Crystal & Theory & Remark & Formation energy [eV/atom] \\
\hline
GaAlON glass (28.9 at.% Ga, 15.6 at.% Al, 33.3 at.% O and 22.2 at.% N) & ML-r2SCAN & a learned potential made the glass & -1.86 \\